Approximate values from a learned model for possibly hypothetical materials (not calculations):

interface between CuZn(110) and LaInO3(001) (orthorhombic perovskite type); ML-r2SCAN+rVV10 with HSE06 band edges; barrier height Φ_Bn: 1.6 eV
Re(0001) on LiF(110) (rock salt structure); ML-r2SCAN+rVV10 with HSE06 band edges; barrier height Φ_Bn: 6.0 eV
Pt(111) on LaGaO3(010) (orthorhombic perovskite structure); ML-r2SCAN+rVV10 with HSE06 band edges; barrier height Φ_Bn: 3.3 eV
interface between Ni(111) and HfGeO4(112) (scheelite type); ML-r2SCAN+rVV10 with HSE06 band edges; barrier height Φ_Bn: 2.9 eV
RuAl(110) on SrF2(111) (fluorite structure); ML-r2SCAN+rVV10 with HSE06 band edges; barrier height Φ_Bn: 3.3 eV
NiAl(110) on CaO(001) (rock salt structure); ML-r2SCAN+rVV10 with HSE06 band edges; barrier height Φ_Bn: 2.3 eV
interface between Ir(111) and Sr-terminated SrHfO3(101) (orthorhombic perovskite type); ML-r2SCAN+rVV10 with HSE06 band edges; barrier height Φ_Bn: 3.1 eV
interface between TiN(001) and CaMoO4(001) (scheelite type); ML-r2SCAN+rVV10 with HSE06 band edges; barrier height Φ_Bn: 0.3 eV
interface between Au(001) and Ca-terminated CaSnO3(010) (orthorhombic perovskite type); ML-r2SCAN+rVV10 with HSE06 band edges; barrier height Φ_Bn: 1.5 eV
interface between Cr(110) and NaTaO3(001) (orthorhombic perovskite type); ML-r2SCAN+rVV10 with HSE06 band edges; barrier height Φ_Bn: 0.0 eV
interface between Ba(110) and TiO2(100) (rutile structure); ML-r2SCAN+rVV10 with HSE06 band edges; barrier height Φ_Bn: 0.2 eV
Tl(0001) on BaO-ended BaSnO3(001) (cubic perovskite structure); ML-r2SCAN+rVV10 with HSE06 band edges; barrier height Φ_Bn: -0.1 eV
Ni(111) on LiGaO2(010) (β-NaFeO2 structure); ML-r2SCAN+rVV10 with HSE06 band edges; barrier height Φ_Bn: 1.7 eV
interface between Cu(001) and Li2SiO3(100) (lithium metasilicate type); ML-r2SCAN+rVV10 with HSE06 band edges; barrier height Φ_Bn: 3.2 eV
interface between Bi(0001) and Ca-terminated CaSnO3(010) (orthorhombic perovskite type); ML-r2SCAN+rVV10 with HSE06 band edges; barrier height Φ_Bn: 1.4 eV
interface between Ir(001) and KBr(001) (rock salt type); ML-r2SCAN+rVV10 with HSE06 band edges; barrier height Φ_Bn: 2.6 eV
interface between Re(0001) and BaO-terminated BaZrO3(001) (cubic perovskite type); ML-r2SCAN+rVV10 with HSE06 band edges; barrier height Φ_Bn: 1.5 eV
Rh(001) on CaTiO3(100) (orthorhombic perovskite structure); ML-r2SCAN+rVV10 with HSE06 band edges; barrier height Φ_Bn: 0.5 eV
interface between Ag(111) and CaCO3(10−14) (calcite type); ML-r2SCAN+rVV10 with HSE06 band edges; barrier height Φ_Bn: 3.7 eV
interface between Ni(001) and LiCl(001) (rock salt type); ML-r2SCAN+rVV10 with HSE06 band edges; barrier height Φ_Bn: 3.6 eV
interface between CoAl(110) and YAlO3(001) (orthorhombic perovskite type); ML-r2SCAN+rVV10 with HSE06 band edges; barrier height Φ_Bn: 3.4 eV
interface between Ni(001) and PbF2(110) (fluorite type); ML-r2SCAN+rVV10 with HSE06 band edges; barrier height Φ_Bn: 2.4 eV
interface between Pt(001) and BaO(001) (rock salt type); ML-r2SCAN+rVV10 with HSE06 band edges; barrier height Φ_Bn: 1.6 eV
interface between Re(0001) and MgTiO3(10−14) (ilmenite type); ML-r2SCAN+rVV10 with HSE06 band edges; barrier height Φ_Bn: 1.1 eV